About these data: all values are estimated by a machine-learned model of the named method and are neither calculated nor measured. Some random noise has been added.

Note on a single Co interstitial at the Hf/Si(001) interface (remark: an idealized interface): interfacial dopant segregation energy with surrogate r2SCAN is about -2.3 eV.
The incremental binding energy (separate cluster and interstitial minus the combined complex, all neutral) obtained with surrogate HSE06 for interstitial vanadium added to a monovacancy with three Te substituted in its first shell in Ge is 1.7 eV.
Applied to a film of Co(0001) on LaScO₃(100) with Cl at a coverage of 0.61 ML at the interface (remark: not checked against measurements), surrogate r2SCAN gives the work of adhesion (energy per area to part the interface into relaxed surfaces, leaving the impurity where the energy is lower) as 1.0 J m⁻².
With surrogate r2SCAN, the interfacial work of separation for a film of RuAl(110) on LaScO₃(001) with an amount of H equivalent to 0.44 ML at the interface (remark: not checked against measurements) is 0.9 J m⁻².
The predicted binding energy (positive if they attract) (between neutral defects) for V(Sc)-Sn(Sc) in cubic Sc2O3, using surrogate HSE06, is about 4.2 eV.
Going by surrogate HSE06, the complex binding energy (positive if bound) for neutral pair from neutral constituents for a complex of a vacancy on the Ge sublattice and Ge-site Mg in zinc-blende GeSi (modeled as an ordered alloy) should be 2.7 eV.
For a system consisting of a vacancy with three Se and one Ga on neighbouring lattice sites in diamond-cubic Ge (Fd-3m) (remark: all defects neutral), the surrogate HSE06 cumulative binding energy is 6.5 eV.
Property: relaxed work of separation; system: TiN(001) deposited over Si at 1/3 monolayer coverage on MgO(110) (remark: this method failed a lab check: a work of adhesion's change between two substrates); surrogate r2SCAN+rVV10 value: 1.5 J m⁻².
